{"formula": "Si3Mo4O12", "sg": "I4/mmm", "xc": "ML-r2SCAN, quasi-harmonic to first order", "αV/3 at 300 K (r2SCAN) [ppm/°C]": 2.6}